{"compound": "hexagonal GaTi₅Sb₃", "space_group": "No. 193", "method": "ML-r2SCAN meta-GGA", "interband ε2 (1.5 eV)": 25.4}